TiAu₅Bi (P4/mmm) by ML-r2SCAN => ρλ along the worst axis 22.8 ×10⁻¹⁶ Ω m²